ML-r²SCAN+U predicts that Na3Li2Ni3Hf4O12 (P-1, no. 2) has a static dielectric constant of 19.6.